A fitted model's guesses for materials that may not exist (not simulated directly)

monoclinic Y₄SiAs₂S [P2/m, No. 10]; ML-r²SCAN; imaginary part of the dielectric constant at a wavelength of 633 nm 9.2
TiPd6Ni [P4/mmm]; ML-r²SCAN; imaginary part of the dielectric constant at a wavelength of 633 nm 36.1
Y4In8FeNi6 [P4/mmm]; ML-r²SCAN; imaginary part of the dielectric constant at a wavelength of 633 nm 15.9
cubic Ta₃MnSr₄O₁₂ [Im3̄m, No. 229]; ML-r²SCAN+U; imaginary part of the dielectric constant at a wavelength of 633 nm 0.1
orthorhombic CuZn₁₁Ti₂ScMg₆ [Cmmm, No. 65]; ML-r²SCAN; imaginary part of the dielectric constant at a wavelength of 633 nm 25.8
rhombohedral Ti₄InSe₈ [R3̄m, No. 166]; ML-r²SCAN; imaginary part of the dielectric constant at a wavelength of 633 nm 8.8
orthorhombic GaLaV₂ [Pmmm, No. 47]; ML-r²SCAN; imaginary part of the dielectric constant at a wavelength of 633 nm 25.3
Zn2Si [I4/m]; ML-r²SCAN; imaginary part of the dielectric constant at a wavelength of 633 nm 31.5
hexagonal Al₃AgTa₂ [P6₃/mmc, No. 194]; ML-r²SCAN; imaginary part of the dielectric constant at a wavelength of 633 nm 22.2
orthorhombic Sc₆CuIr₅ [Immm, No. 71]; ML-r²SCAN; imaginary part of the dielectric constant at a wavelength of 633 nm 12.1
tetragonal SnY₂S [P4/mmm, No. 123]; ML-r²SCAN+rVV10; imaginary part of the dielectric constant at a wavelength of 633 nm 11.9
YNi2Sb [P63/mmc]; ML-r²SCAN; imaginary part of the dielectric constant at a wavelength of 633 nm 11.2
Sr3Ca2Bi3 [P63/mcm]; ML-r²SCAN+rVV10; imaginary part of the dielectric constant at a wavelength of 633 nm 9.9
La2PdZn [Pc]; ML-r²SCAN; imaginary part of the dielectric constant at a wavelength of 633 nm 14.4
tetragonal ZnZrAg₂ [P4/mmm, No. 123]; ML-r²SCAN; imaginary part of the dielectric constant at a wavelength of 633 nm 11.1
orthorhombic Mo₂TaZr [Imm2, No. 44]; ML-r²SCAN; imaginary part of the dielectric constant at a wavelength of 633 nm 26.6
La7In [Fm-3m]; ML-r²SCAN; imaginary part of the dielectric constant at a wavelength of 633 nm 22.3
monoclinic Ni₂Sb [C2/m, No. 12]; ML-r²SCAN; imaginary part of the dielectric constant at a wavelength of 633 nm 15.9
Y3Sc9Al12Rh8 [Cmcm]; ML-r²SCAN; imaginary part of the dielectric constant at a wavelength of 633 nm 16.1
tetragonal Zn₄Au₃MgY₂ [P4̄m2, No. 115]; ML-r²SCAN; imaginary part of the dielectric constant at a wavelength of 633 nm 9.1
orthorhombic AuMg [Cmcm, No. 63]; ML-r²SCAN; imaginary part of the dielectric constant at a wavelength of 633 nm 13.5
orthorhombic TlSnAg₆ [Pmm2, No. 25]; ML-r²SCAN; imaginary part of the dielectric constant at a wavelength of 633 nm 15.7
YNiPd [P4mm]; ML-r²SCAN; imaginary part of the dielectric constant at a wavelength of 633 nm 20.7
tetragonal Ti₄SrSi₂C₂ [P4/mmm, No. 123]; ML-r²SCAN; imaginary part of the dielectric constant at a wavelength of 633 nm 16.9